Estimated by a model fitted to DFT

Substitutional La on the In site and the Mg_In substitutional defect side by side in bixbyite In2O3 (Ia-3) was studied in ML-predicted HSE06 (remark: shallow levels aren't counted), where its depth of the +1/0 level below the CBM equals 1.94 eV.
Within ML-predicted HSE06, the 1NN complex of Ta substituting for Zr with a single Ta atom replacing Zr in monoclinic ZrO2 (P21/c) (remark: shallow levels aren't counted) is found to have a +1/0 transition level relative to the CBM (downward) of 0.69 eV.
Within estimated HSE06, Cl at a site normally held by P immediately neighbouring Ga occupying one P site in zinc-blende InP (remark: shallow levels aren't counted) is found to have a +2/+1 transition level relative to the CBM (downward) of 1 eV.
Within ML-predicted HSE06, Si on the C sublattice adjacent to the Pt_Si substitutional defect in 4H-SiC (P63mc) (remark: shallow levels aren't counted) is found to have a CBM-referenced depth of ε(-2/-3) of 0.01 eV.
The Cd_La-Mg_La complex in rhombohedral LaAlO3 was studied in ML-estimated HSE06 (remark: shallow levels aren't counted), where its 0/-1 transition level relative to the CBM (downward) equals 4.58 eV.
Within estimated HSE06, a complex of a La atom occupying a Hf site and an O atom at an interstitial site in o-HfO2 (Pca21) (remark: shallow levels aren't counted) is found to have a -1/-3 transition level relative to the CBM (downward) of 3.66 eV.
Within ML-estimated HSE06, substitutional F on the O site in the first coordination shell of a single Li interstitial in orthorhombic Si2N2O (remark: shallow levels aren't counted) is found to have a CBM-referenced depth of ε(0/-2) of 0.59 eV.
The Co_Si-Ni_i pair in c-Si was studied in surrogate HSE06 (remark: shallow levels aren't counted), where its ε(0/-1) measured down from the conduction band edge equals 0.31 eV.